1. Y2Mo4O15 [P2_1/c, no. 14], niobium on the molybdenum site (Nb_Mo), Δμ at the growth limit of lowest defect ΔHf: ML-r2SCAN with HSE06 band edges (remark: further charges may be stable) defect formation energy at mid-gap 2.34 eV
2. Cu2ZnGeS4 [Pmn2_1, no. 31], antimony on the germanium site (Sb_Ge): ML-r2SCAN with HSE06 band edges (remark: further charges may be stable) (+1/0) CTL above the VBM 0.75 eV
3. Zn2HgPdF8 [C2/m, no. 12]: ML-DFT (r2SCAN) formation energy -1.99 eV per atom
4. Al0.375Ga0.625As/Ge on GaAs(001): ML-HSE06 + SOC (remark: this method failed a lab check) valence band offset ΔEv (positive if lower in Ge) -0.81 eV
5. Cs4Al4VGe2Se12 [C2/c, no. 15], (0 0 1) surface plane: ML-DFT (r2SCAN) γ_surf 0.15 J/m²
6. MgSe2 [Pa-3, no. 205], bromine on the selenium site (Br_Se), Δμ at the growth limit of lowest defect ΔHf: ML-r2SCAN with HSE06 band edges (remark: further charges may be stable) defect formation energy at mid-gap 1.32 eV
7. amorphous silicon yttrium zirconium oxynitride (Si0.65Y0.23Zr0.12O1.302N0.389): ML-r2SCAN with HSE06's shift (remark: a learned potential made the glass; this method failed a lab check) predicted Tauc optical gap 4.44 eV
8. RhSi (100)/AlF3 (01-12): ML-r2SCAN+rVV10 with HSE06 band edges (remark: this method failed a lab check) electron barrier height 2.51 eV
9. TaV5S2 [Immm, no. 71], Ta–V exchange defect, charge: 0: ML-DFT (r2SCAN) formation energy of a pair of neighbouring anti-site defects 0.35 eV
10. PbSnO3/KTaO3 on KTa0.25Sb0.75O3(001): an ML model of a dielectric-dependent hybrid + SOC (remark: this method failed a lab check) conduction band offset ΔEc (positive if lower in PbSnO3) 0.00 eV
11. Cd9Te7Se2 [F-43m, no. 216]: ML-r2SCAN+rVV10 rigidity modulus 13.3 GPa
12. Ca5Ni15B6P4Ir10 [P4/mmm]: ML-DFT (r2SCAN) B0 199 GPa